Surrogate-model predictions

ML-r²SCAN gives Vac_Sc-mediated Mo_Sc diffusion in cubic scandium sesquioxide [Ia-3] (bixbyite, doubly negative) a migration barrier of 3.13 eV.
surrogate HSE gives a tantalum–lithium defect pair (Ta_Al–Li_i) in α-aluminum(III) oxide a binding energy Eb for (Ta_Al–Li_i) (q = +1) formed from Ta_Al (q = 0) + Li_i (q = +1) (positive means attraction) of 0.42 eV.
ML-estimated HSE gives an antimony–vacancy defect pair (Sb_Ga–Vac_O) in β-gallium sesquioxide [C2/m] a binding energy Eb for neutral defects (positive means attraction) of 1.06 eV.
ML-HSE gives C on O's site next to Nb on In's site in bixbyite In2O3 [Ia-3] (remark: shallow levels aren't counted) a charge-state transition level (4+/2+) referenced to the VBM of 1.84 eV.